Machine-learning estimates, not calculations

4H-SiC, missing Si atom complexed with Mn at an interstitial site (v_{Si}–Mnᵢ)
functional: ML-HSE06
binding energy (positive if they attract) (v_Si(-1) + Mn_i(0) → v_Si–Mn_i(-1)): 4.69 eV

wurtzite GaN in P63mc, La on Ga's site next to Li on Ga's site
functional: ML-estimated HSE06
binding energy (positive if they attract) (Fermi level at the conduction band's bottom): 0.28 eV

rhombohedral AlLaO₃ in R3̄c, No. 167, W atom occupying a La lattice site complexed with a missing O atom (W_{La}–v_{O})
functional: surrogate HSE06
binding energy (positive if they attract) (W_La(+1) + v_O(0) → W_La–v_O(+1)): 0.72 eV

wurtzite AlN, Mo atom occupying an Al lattice site complexed with a Si atom occupying an Al lattice site (Mo_{Al}–Si_{Al})
functional: estimated HSE06
binding energy (positive if they attract) (Fermi level at mid-gap): -0.44 eV

cubic Y₂O₃, missing Y atom complexed with Li at an interstitial site (v_{Y}–Liᵢ)
functional: estimated HSE06
binding energy (positive if they attract) (v_Y(+1) + Li_i(+1) → v_Y–Li_i(+2)): 0.99 eV

zinc blende ZnS, F atom occupying a S lattice site complexed with Be at an interstitial site (F_{S}–Beᵢ)
functional: ML-estimated HSE06
binding energy (positive if they attract) (F_S(+1) + Be_i(+2) → F_S–Be_i(+3)): -0.62 eV

beta-Ga₂O₃, Mn at an interstitial site complexed with the O self-interstitial (Mnᵢ–Oᵢ)
functional: ML-HSE06
binding energy (positive if they attract) (Mn_i(+1) + O_i(-2) → Mn_i–O_i(-1)): 1.59 eV

orthorhombic HfO₂ in Pca2₁, No. 29, In atom occupying a Hf lattice site complexed with a Ti atom occupying a Hf lattice site (In_{Hf}–Ti_{Hf})
functional: surrogate HSE06
binding energy (positive if they attract) (Fermi level at the host's own trapped hole's level): 0.04 eV

zinc blende GaSb, As atom occupying a Sb lattice site complexed with vanadium at an interstitial site
functional: ML-estimated HSE06
binding energy (positive if they attract) (Fermi level at the valence band's top): 0.18 eV

molybdenite (MoS₂) in P6₃/mmc, No. 194, Cu at an interstitial site complexed with Na at an interstitial site (Cuᵢ–Naᵢ)
functional: ML-estimated HSE06
binding energy (positive if they attract) (Cu_i(0) + Na_i(+1) → Cu_i–Na_i(+1)): 0.09 eV

rutile TiO₂, C atom occupying an O lattice site complexed with H at an interstitial site (C_{O}–Hᵢ)
functional: ML-estimated HSE06
binding energy (positive if they attract) (C_O(+4) + H_i(+1) → C_O–H_i(+5)): 0.35 eV

diamond-cubic Ge, substitutional Bi complexed with substitutional Te (Bi_{Ge}–Te_{Ge})
functional: ML-predicted HSE06
binding energy (positive if they attract) (between neutral defects): 0.33 eV

cubic CeO₂, Lu atom occupying a Ce lattice site complexed with C at an interstitial site (Lu_{Ce}–Cᵢ)
functional: surrogate HSE06
binding energy (positive if they attract) (Lu_Ce(-1) + C_i(-1) → Lu_Ce–C_i(-2)): 0.42 eV

zircon (ZrSiO₄), N atom occupying an O lattice site complexed with a Sn atom occupying a Si lattice site (N_{O}–Sn_{Si})
functional: ML-estimated HSE06
binding energy (positive if they attract) (between neutral defects): 0.28 eV

2H-WSe2 in P63/mmc, vacancy of Se next to interstitial K
functional: ML-estimated HSE06
binding energy (positive if they attract) (v_Se(-1) + K_i(+1) → v_Se–K_i(0)): 0.85 eV

monoclinic ZnGaInO₄ in P2/m, No. 10, Si atom occupying a Zn lattice site complexed with H at an interstitial site (Si_{Zn}–Hᵢ), ordered alloy phase
functional: surrogate HSE06
binding energy (positive if they attract) (Si_Zn(+2) + H_i(+1) → Si_Zn–H_i(+3)): -0.52 eV